CoSi9 has an ML-estimated heat of formation of -0.05 eV/atom.
Zn2Cd5S7 has an ML-estimated heat of formation of -0.87 eV/atom.